A fitted model's guesses for real and hypothetical materials (not simulated directly).

ML-r²SCAN+D3 gives a-As<sub>65</sub>Se<sub>35</sub> (remark: a learned potential made the glass) an estimated gap without tail states of 1.48 eV.
ML-r²SCAN predicts that melt-quenched amorphous Al–Si–Y–O–N (20.1 at.% Al, 16.4 at.% Si, 4.5 at.% Y, 37.1 at.% O and 21.8 at.% N) (remark: a learned potential made the glass) has an estimated band gap (tail states included) of 3.37 eV.
ML-HSE predicts that amorphous 64.6SiO<sub>2</sub>-22Al<sub>2</sub>O<sub>3</sub>-13.4TiO<sub>2</sub> (mol%) (remark: a learned potential made the glass) has an estimated band gap (tail states included) of 4.50 eV.
ML-r²SCAN+D3 predicts that a-As<sub>9</sub>Si<sub>6</sub>Te<sub>64</sub>Se<sub>21</sub> (remark: a learned potential made the glass) has an estimated gap without tail states of 1.06 eV.
ML-HSE gives a-As<sub>22</sub>Ge<sub>19</sub>Si<sub>14</sub>Se<sub>45</sub> (remark: a learned potential made the glass) an estimated gap without tail states of 2.05 eV.
ML-HSE gives a-Ge<sub>35</sub>As<sub>22</sub>Se<sub>43</sub> (remark: a learned potential made the glass) an estimated gap without tail states of 1.81 eV.
ML-r²SCAN+D3 gives a-Ge<sub>25</sub>Sb<sub>65</sub>S<sub>10</sub> (remark: a learned potential made the glass) an estimated gap without tail states of 1.03 eV.
ML-r²SCAN+D3 predicts that a-As<sub>49</sub>S<sub>51</sub> (remark: a learned potential made the glass) has an estimated gap without tail states of 1.94 eV.
ML-HSE predicts that amorphous 45.2La<sub>2</sub>O<sub>3</sub>-51.9SiO<sub>2</sub>-3Ta<sub>2</sub>O<sub>5</sub> (mol%) (remark: a learned potential made the glass) has an estimated band gap (tail states included) of 5.47 eV.
ML-r²SCAN gives a-Sr<sub>0.48</sub>Si<sub>0.43</sub>Y<sub>0.09</sub>O<sub>0.738</sub>N<sub>0.492</sub> (remark: a learned potential made the glass) an estimated band gap (tail states included) of 2.61 eV.
ML-HSE predicts that amorphous As23Ge6Sb9Te54Se8 (remark: a learned potential made the glass) has an estimated gap without tail states of 1.37 eV.
ML-HSE gives a-Si<sub>0.59</sub>Ta<sub>0.25</sub>Al<sub>0.16</sub>O<sub>1.388</sub>N<sub>0.438</sub> (remark: a learned potential made the glass) an estimated band gap (tail states included) of 3.63 eV.
ML-HSE predicts that a-Si<sub>0.59</sub>Al<sub>0.29</sub>Y<sub>0.07</sub>Ti<sub>0.05</sub>O<sub>1.511</sub>N<sub>0.206</sub> (remark: a learned potential made the glass) has an estimated band gap (tail states included) of 4.04 eV.
ML-r²SCAN gives amorphous 71.1Al<sub>2</sub>O<sub>3</sub>-24.6SiO<sub>2</sub>-4.4Ta<sub>2</sub>O<sub>5</sub> (mol%) (remark: a learned potential made the glass) an estimated band gap (tail states included) of 4.18 eV.
ML-r²SCAN+D3 gives amorphous Ge14Se86 (remark: a learned potential made the glass) an estimated gap without tail states of 1.72 eV.
ML-r²SCAN+D3 predicts that amorphous Si27As11Mg62 (remark: a learned potential made the glass) has an estimated gap without tail states of 2.34 eV.
ML-HSE gives amorphous 34.4Al<sub>2</sub>O<sub>3</sub>-43.8SiO<sub>2</sub>-21.9Y<sub>2</sub>O<sub>3</sub> (mol%) (remark: a learned potential made the glass) an estimated band gap (tail states included) of 5.55 eV.
ML-HSE predicts that amorphous As14Se86 (remark: a learned potential made the glass) has an estimated gap without tail states of 2.17 eV.
ML-r²SCAN+D3 predicts that amorphous Ge24Sb6S48Se22 (remark: a learned potential made the glass) has an estimated gap without tail states of 2.12 eV.
ML-r²SCAN gives amorphous Si93Ca7 oxide (remark: a learned potential made the glass) an estimated band gap (tail states included) of 4.75 eV.
ML-HSE predicts that a-As<sub>71</sub>S<sub>29</sub> (remark: a learned potential made the glass) has an estimated gap without tail states of 1.96 eV.
ML-HSE gives a-Ge<sub>49</sub>Si<sub>10</sub>Se<sub>41</sub> (remark: a learned potential made the glass) an estimated gap without tail states of 1.70 eV.
ML-r²SCAN+D3 gives a-Si<sub>11</sub>Ga<sub>9</sub>Te<sub>80</sub> (remark: a learned potential made the glass) an estimated gap without tail states of 1.00 eV.
ML-r²SCAN gives amorphous 61TiO<sub>2</sub>-39SiO<sub>2</sub> (mol%) (remark: a learned potential made the glass) an estimated band gap (tail states included) of 3.03 eV.